# Approximate values from a learned model for materials that may not exist (not simulated directly)

With ML-DFT (r2SCAN), we obtain for Rh2Si on BeTe(110) a specific interfacial energy of 1.14 J m⁻². Calculations on GaSb/MgSe0.75Te0.25 on In0.25Al0.75As(001) with ML-HSE06 + SOC (remark: this method failed a lab check) yield a valence-band edge of the first layer above that of the second layer of 2.06 eV. With ML-r2SCAN+rVV10, we obtain for a tetragonal YSi2(103)/Cu2SnS3(010) junction (remark: this method failed a lab check) a work per unit area to separate the interface into two free surfaces of 1.21 J m⁻². Calculations on In0.375Ga0.625P/In0.125Al0.125Ga0.75As0.875Sb0.125 on GaAs0.9375Sb0.0625(001) with ML-HSE06 + SOC (remark: this method failed a lab check) yield a conduction-band edge of the second layer above that of the first layer of -0.25 eV. With ML-r2SCAN+rVV10, we obtain for Pt3Sn(111) on C(0001) (graphite structure) (remark: this method failed a lab check) a reversible work per unit area to separate the interface into two free surfaces of 0.50 J m⁻². Calculations on Ca2HfNi5Ge6 in C2/m with ML-DFT (r2SCAN) yield an electrical resistivity at 300 K of 39.1 micro-ohm cm. With ML-DFT (r2SCAN), we obtain for LaY7Mg14Ge14Pt14 in #67 a ħω_p of 2.78 eV. With an ML model of the study of adsorption in HSE06 (starting from r2SCAN's structures), we obtain for the NdSbO4(012) surface in #14 an E_ads(H) from HSE06 of -0.99 eV. Calculations on AlNOF4 in #59 with ML-r2SCAN+rVV10 yield an electron effective mass of 8.6 mₑ. With an ML model of a dielectric-dependent hybrid + SOC, we obtain for Sr0.5Pb0.5SnO3/BaHf0.75Sn0.25O3 on BaSnO3(001) (remark: this method failed a lab check) a conduction-band edge of the second layer above that of the first layer of 2.36 eV. Calculations on melt-quenched amorphous indium tungsten aluminum gallium oxide (In0.49W0.35Al0.09Ga0.07O2.025) with ML-r2SCAN with HSE06's shift (remark: a learned potential made the glass; this method failed a lab check) yield an estimated Tauc gap of 3.91 eV. Calculations on Mo2GeAs in #187 with ML-DFT (PBEsol) yield a bulk modulus of 196 GPa. With ML-DFT (r2SCAN), we obtain for a V/AlGaN2(0001) Schottky junction a specific interfacial energy of -0.76 J m⁻². Calculations on the N_O defect in Pd5Ba6O15 in #5 with ML-hybrid DFT (HSE06) (remark: further charges may be stable) yield an acceptor ionization energy (-/0) of 1.28 eV. Calculations on Mn4MgO8 in #166 with ML-r2SCAN+U+rVV10 yield an avg. mh* of 2.40 mₑ. With ML-r2SCANh, we obtain for Ta2Sr4O9 in #165 an estimated energy gap of 5.61 eV.